tetragonal Ba3SiO5(112) on trigonal SiO2(01-11)
functional: ML-r2SCAN+rVV10
remark: this method failed a lab check
work per unit area to separate the interface into two free surfaces: 1.30 J/m²

monoclinic Bi2O3(010) on orthorhombic ThSe2(001)
functional: ML-r2SCAN+rVV10
remark: this method failed a lab check
work per unit area to separate the interface into two free surfaces: 0.92 J/m²

hexagonal Tb(10-11) on cubic ZnS(111)A
functional: ML-r2SCAN+rVV10
remark: this method failed a lab check
work per unit area to separate the interface into two free surfaces: 2.54 J/m²

half-Heusler ZrCoBi(110) on tetragonal Cu2HgSiTe4(001)
functional: ML-r2SCAN+rVV10
remark: this method failed a lab check
work per unit area to separate the interface into two free surfaces: 1.47 J/m²